{"compound": "LaIn₀.₇₅Al₀.₂₅O₃/SrSn₀.₅Hf₀.₅O₃ interface, pseudomorphic on AgTaO₃(001)", "method": "an ML model of a dielectric-dependent hybrid + spin-orbit coupling", "remark": "this method failed a lab check", "hole barrier from the first layer into the second [eV]": 0.97}
{"compound": "TaSi₂ in contact with 4H-SiC(0001)", "method": "ML-r2SCAN with HSE06 band edges", "remark": "this method failed a lab check", "electron barrier [eV]": 1.53}